# Approximate values from a learned model for known or invented materials (not calculations)

Q: What does ML-r²SCAN give for CuPb2 [I4/mcm]?
A: The first (lowest) plasmon energy is 12.4 eV.